Estimated by a model fitted to DFT

crystal, space group, case, functional, remark, result
Y2O3, Ia-3, "vacancy-mediated Na_Y (V_Y partner) with charge -5, bixbyite", ML-r2SCAN, -, migration energy 2.3 eV
HfZrO4, Pc, "nearest-neighbour configuration of In occupying one Zr site and substitutional Fe on the Zr site, an ordered alloy", surrogate HSE06, -, charge-neutral pair binding energy 0.51 eV
bulk hexagonal BN, -, Cd substituting for B next to Al on the B sublattice, estimated HSE06, shallow levels aren't counted, CBM-referenced depth of ε(+1/0) 4.76 eV
monoclinic Ga2O3, -, "extra, interstitial H atom paired with an extra, interstitial N atom", ML-HSE06, shallow levels aren't counted, +3/+2 ionization level above the VBM 0.88 eV
monoclinic HfO2, -, Fe-on-Hf substitution and a single Na atom replacing Hf on neighbouring sites, ML-estimated HSE06, shallow levels aren't counted, -3/-4 thermodynamic level below the CBM 3.53 eV
diamond cubic Si, -, extra Cl atom between lattice sites with Ga occupying one Si site as its nearest neighbour, ML-estimated HSE06, -, binding energy (positive if they attract) (between neutral defects) 1.84 eV
"zircon, ZrSiO4", -, C_i carrying total charge +4, ML-estimated HSE06, -, migration enthalpy 1.92 eV
bixbyite In2O3, Ia-3, single B atom replacing In and a single Ag atom replacing In on neighbouring sites, ML-predicted HSE06, shallow levels aren't counted, location of ε(-1/-2) above the valence band edge 1.67 eV
wurtzite ZnO, -, N interstitial immediately neighbouring an extra Na atom between lattice sites, estimated HSE06, -, binding energy when E_F lies at the valence band's top -0.64 eV
alpha-quartz SiO2, -, one Ba atom in place of a host Si atom immediately neighbouring the Ga-on-O substitution, ML-HSE06, shallow levels aren't counted, transition level above valence band (-2/-3) 6.62 eV
beta-Si3N4, P63/m, substitutional Ga on the N sublattice paired with Ti in place of one Si atom, ML-predicted HSE06, -, fixed-charge binding energy for Ga_N(+4) + Ti_Si(0) → Ga_N–Ti_Si(+4) 1.65 eV
zinc-blende SiGe, -, "Br at a Si site next to C at a Si site, an ordered alloy", ML-HSE06, shallow levels aren't counted, transition level for +1/0 relative to the VBM 0.79 eV
α-Al2O3, -, Ta on the Al site beside Re on the Al site, ML-predicted HSE06, -, reaction energy gain for Re_Al(-1) + Ta_Al(0) → Re_Al–Ta_Al(-1) 1.64 eV
zinc-blende ZnSe, F-43m, Mg on Zn's site next to interstitial H, ML-HSE06, -, binding energy in the neutral charge state 0.06 eV
C, -, "+1 state of interstitially diffusing Bi, diamond-cubic", ML-r2SCAN, -, diffusion barrier 4.76 eV
rutile GeO2, -, Ca_int carrying total charge +2, ML-estimated HSE06, -, diffusion barrier 0.43 eV
rhombohedral LaAlO3, R-3c, substitutional Ti on the Al site and In at a site normally held by La on neighbouring sites, surrogate HSE06, shallow levels aren't counted, E_C − ε(0/-1) 0.02 eV
zinc-blende GaAs, -, Na_Ga substitution paired with a silicon atom occupying a gallium site, ML-estimated HSE06, shallow levels aren't counted, thermodynamic 0/-1 level above the valence band 0.11 eV
Si2N2O, Cmc21, "Fe migration by the interstitial mechanism, orthorhombic, charge +1", ML-r2SCAN, -, rate-limiting migration barrier 0.39 eV
zinc-blende AlAs, -, Sc_Al-Ti_Al complex, ML-HSE06, -, binding energy of the neutral pair 0.08 eV
zinc-blende BAs, -, Y on B's site next to interstitial H, surrogate HSE06, shallow levels aren't counted, transition level above valence band (+1/-1) 0.98 eV
4H-SiC, P63mc, Cl on C's site next to interstitial Fe, ML-predicted HSE06, shallow levels aren't counted, transition level above valence band (0/-1) 2.79 eV
zinc-blende ZnTe, -, Hf on the Zn sublattice directly beside a vacancy left by a missing Te atom, ML-predicted HSE06, shallow levels aren't counted, +4/+2 ionization level above the VBM 0.17 eV
germanium, -, Si on Ge's site next to interstitial Mn, ML-predicted HSE06, -, binding energy at E_F = mid-gap 0.13 eV
zinc-blende ZnS, -, Si substituting Zn and migrating via a Zn vacancy in the -2 charge state, ML-predicted r2SCAN, -, rate-limiting migration barrier 1.74 eV
monoclinic ZrO2, P21/c, nearest-neighbor pair of substitutional Fe on the Zr sublattice and substitutional Be on the Zr sublattice, ML-estimated HSE06, -, binding energy (positive if they attract) (Be_Zr(0) + Fe_Zr(-1) → Be_Zr–Fe_Zr(-1)) 0.71 eV
"In0.5Ga0.5As, with In and Ga in alternate (001) planes (the real alloy is mostly random)", -, Ba interstitial carrying total charge +2, ML-predicted r2SCAN, -, activation energy for migration 1.22 eV
anatase TiO2, -, complex of As substituting for O and Y substituting for Ti, surrogate HSE06, shallow levels aren't counted, ε(+4/+2) referenced to the valence band edge 2.4 eV
InGaZnO4, P2/m, "Ti on Zn's site next to interstitial O, an ordered alloy", ML-predicted HSE06, shallow levels aren't counted, transition level above valence band (+2/0) 1.75 eV
2H-MoS2, P63/mmc, In occupying one Mo site in the first coordination shell of the Si-on-S substitution, ML-HSE06, shallow levels aren't counted, energy of the -1/-2 transition below the conduction band bottom 0.77 eV
tetragonal rutile SnO2, -, Mo_Sn-Mo_Sn complex, surrogate HSE06, -, binding energy for E_F pinned at the conduction band's bottom 0.35 eV
cubic InP, F-43m, Y at a site normally held by In immediately neighbouring a vacancy on the P sublattice, estimated HSE06, shallow levels aren't counted, E_C − ε(+3/+1) 1.19 eV